Predictions of a model fitted to DFT for materials that may not exist (not simulated directly)

Calculations on IrCl6F2 (P21/c, no. 14) with ML-r2SCAN+rVV10 yield an average linear thermal expansion coefficient at room temperature of 27 ×10⁻⁶ K⁻¹.
With ML-r2SCAN+rVV10, quasi-harmonic to first order, we obtain for Na2CuAs (F-43m) a r²SCAN orientation-averaged coefficient of linear thermal expansion at room temperature of 31 ×10⁻⁶ K⁻¹.
Calculations on C4N5 (I4/m) with ML-r2SCAN, quasi-harmonic to first order yield a r²SCAN orientation-averaged coefficient of linear thermal expansion at room temperature of 14 ×10⁻⁶ K⁻¹.
Calculations on U3Fe2Si7 (Cmmm) with ML-r2SCAN, quasi-harmonic to first order yield a r²SCAN orientation-averaged coefficient of linear thermal expansion at room temperature of 10 ×10⁻⁶ K⁻¹.
Calculations on V12Cr (R-3m) with ML-r2SCAN, quasi-harmonic to first order yield a r²SCAN orientation-averaged coefficient of linear thermal expansion at room temperature of 7 ×10⁻⁶ K⁻¹.
With ML-r2SCAN, quasi-harmonic to first order, we obtain for Mn4AlFe4Si3 (Imm2) a r²SCAN orientation-averaged coefficient of linear thermal expansion at room temperature of 11 ×10⁻⁶ K⁻¹.
Calculations on ordered GaSb0.5As0.5 (P-4m2, no. 115) with ML-r2SCAN+rVV10 yield an average linear thermal expansion coefficient at room temperature of 7 ×10⁻⁶ K⁻¹.
Calculations on Fe2Zn (Pnma, no. 62) with ML-r2SCAN, quasi-harmonic to first order yield a r²SCAN orientation-averaged coefficient of linear thermal expansion at room temperature of 14 ×10⁻⁶ K⁻¹.